Learned estimates of DFT results for real and hypothetical materials

monolayer arsenene on Ru(10-11) was studied in ML-r²SCAN+rVV10, where its unrelaxed work of separation equals 2.89 J/m².
the Sn(100)/1L-GeSe junction was studied in ML-r²SCAN+rVV10, where its unrelaxed work of separation equals 0.52 J/m².
the Os(0001)/1L-GeS junction was studied in ML-r²SCAN+rVV10, where its unrelaxed work of separation equals 2.40 J/m².
Within ML-r²SCAN+rVV10, the Pb(110)/1L-SnSe junction is found to have a unrelaxed work of separation of 0.53 J/m².
monolayer InSe on VS2 was studied in ML-r²SCAN+rVV10, where its unrelaxed work of separation equals 0.25 J/m².
Within ML-r²SCAN+rVV10, the Ir(111)/1L-α-In<sub>2</sub>Se<sub>3</sub> (octahedral In down) junction is found to have a unrelaxed work of separation of 1.65 J/m².
the Nb(110)/1L-MoS<sub>2</sub> junction was studied in ML-r²SCAN+rVV10, where its unrelaxed work of separation equals 2.29 J/m².
the AuAl<sub>2</sub>(111)/1L-BiOBr junction was studied in ML-r²SCAN+rVV10, where its unrelaxed work of separation equals 0.33 J/m².
Within ML-r²SCAN+rVV10, the graphite/1L-SnO junction is found to have a unrelaxed work of separation of 0.22 J/m².
Within ML-r²SCAN+rVV10, the Rh(111)/1L-MoSSe (Se side down) junction is found to have a unrelaxed work of separation of 1.40 J/m².
Within ML-r²SCAN+rVV10, the Ni(111)/1L-BiOBr junction is found to have a unrelaxed work of separation of 0.53 J/m².
the Ta<sub>2</sub>Se/1L-ZrS<sub>2</sub> junction was studied in ML-r²SCAN+rVV10, where its unrelaxed work of separation equals 0.43 J/m².
Within ML-r²SCAN+rVV10, the Ni(111)/1L-WS<sub>2</sub> junction is found to have a unrelaxed work of separation of 1.23 J/m².
Within ML-r²SCAN+rVV10, monolayer MoSSe (S side down) on VTe2 is found to have a unrelaxed work of separation of 0.30 J/m².
the TaS<sub>2</sub>/1L-SnSe junction was studied in ML-r²SCAN+rVV10, where its unrelaxed work of separation equals 0.45 J/m².
the Y(0001)/1L-BiOCl junction was studied in ML-r²SCAN+rVV10, where its unrelaxed work of separation equals 4.95 J/m².
the Ni(110)/1L-MoTe<sub>2</sub> junction was studied in ML-r²SCAN+rVV10, where its unrelaxed work of separation equals 1.53 J/m².
Within ML-r²SCAN+rVV10, the VTe<sub>2</sub>/1L-PtTe<sub>2</sub> junction is found to have a unrelaxed work of separation of 0.30 J/m².
monolayer PbI2 on Ru(0001) was studied in ML-r²SCAN+rVV10, where its unrelaxed work of separation equals 0.71 J/m².
the Pb(100)/1L-SnS junction was studied in ML-r²SCAN+rVV10, where its unrelaxed work of separation equals 0.44 J/m².
Within ML-r²SCAN+rVV10, the Bi(01-12)/1L-Bi<sub>2</sub>Te<sub>3</sub> junction is found to have a unrelaxed work of separation of 0.35 J/m².
Within ML-r²SCAN+rVV10, the HfSiS/1L-SnSe junction is found to have a unrelaxed work of separation of 0.38 J/m².
Within ML-r²SCAN+rVV10, the AuIn<sub>2</sub>(111)/1L-ZrS<sub>3</sub> junction is found to have a unrelaxed work of separation of 0.45 J/m².
Within ML-r²SCAN+rVV10, the Ti<sub>3</sub>C<sub>2</sub>Cl<sub>2</sub>/1L-Sb<sub>2</sub>Te<sub>3</sub> junction is found to have a unrelaxed work of separation of 0.22 J/m².